{"compound": "TiCs2RbCl6", "space_group": "P-1", "method": "ML-r2SCAN+U+rVV10", "electron effective mass [electron masses]": 8}
{"compound": "Cs5AsP4S12", "space_group": "P42/m", "method": "ML-r2SCAN+rVV10", "electron effective mass [electron masses]": 3}
{"compound": "Ag3LaP2S8", "space_group": "C2/c", "method": "ML-r2SCAN", "electron effective mass [electron masses]": 1.5}
{"compound": "In5Ba2As5", "space_group": "Pnma", "method": "ML-r2SCAN+rVV10", "electron effective mass [electron masses]": 0.3}
{"compound": "Zr4H6N3NaO6", "space_group": "P21/c", "method": "ML-r2SCAN+rVV10", "electron effective mass [electron masses]": 2.3}
{"compound": "Mo8Cu15LiO32", "space_group": "C2", "method": "ML-r2SCAN", "electron effective mass [electron masses]": 7}
{"compound": "C28H24CoBi4O10", "space_group": "P-1", "method": "ML-r2SCAN+rVV10", "electron effective mass [electron masses]": 5}
{"compound": "Co(SSiN)2", "space_group": "C2/m", "method": "ML-r2SCAN+rVV10", "electron effective mass [electron masses]": 5}
{"compound": "NiBi2P3O12", "space_group": "P21/c", "method": "ML-r2SCAN+U", "electron effective mass [electron masses]": 7}
{"compound": "Ti2SiN4", "space_group": "Pnma", "method": "ML-r2SCAN", "electron effective mass [electron masses]": 0.9}
{"compound": "C14H18N4O2S2Si", "space_group": "C2", "method": "ML-r2SCAN+rVV10", "electron effective mass [electron masses]": 6}
{"compound": "NaMn2AsO6", "space_group": "R3", "method": "ML-r2SCAN+U", "electron effective mass [electron masses]": 2.7}
{"compound": "Li2Rb2OS", "space_group": "P4mm", "method": "ML-r2SCAN+rVV10", "electron effective mass [electron masses]": 0.4}
{"compound": "GeNb2O7", "space_group": "P21/c", "method": "ML-r2SCAN", "electron effective mass [electron masses]": 1.3}
{"compound": "Ba3Ta6Si4O26", "space_group": "P-62m", "method": "ML-r2SCAN", "electron effective mass [electron masses]": 1.0}
{"compound": "KMg3AlTi3O10(OH)2", "space_group": "P1", "method": "ML-r2SCAN", "electron effective mass [electron masses]": 9}
{"compound": "AuFe2YO6", "space_group": "P2/c", "method": "ML-r2SCAN", "electron effective mass [electron masses]": 3}
{"compound": "Ag2CuF3", "space_group": "P3121", "method": "ML-r2SCAN+U", "electron effective mass [electron masses]": 0.7}
{"compound": "TlLaCaTe4", "space_group": "C2/m", "method": "ML-r2SCAN", "electron effective mass [electron masses]": 0.4}
{"compound": "Ag2HfI6O18", "space_group": "C2/c", "method": "ML-r2SCAN", "electron effective mass [electron masses]": 1.9}
{"compound": "Cd3Ga9Si2GeP15", "space_group": "P3", "method": "ML-r2SCAN", "electron effective mass [electron masses]": 0.4}
{"compound": "BiRbBr4", "space_group": "P2/m", "method": "ML-r2SCAN+rVV10", "electron effective mass [electron masses]": 0.7}
{"compound": "RbKPuCl6", "space_group": "P-31c", "method": "ML-r2SCAN+rVV10", "electron effective mass [electron masses]": 42}
{"compound": "SrAgTeF", "space_group": "P4/nmm", "method": "ML-r2SCAN", "electron effective mass [electron masses]": 0.27}